Estimated by a model fitted to DFT

{"compound": "zinc-blende InP", "space_group": "F-43m", "system": "Ga at a site normally held by P in the first coordination shell of the Mg-on-In substitution", "method": "ML-estimated HSE06", "pair binding energy at total charge +3 [eV]": 1.7}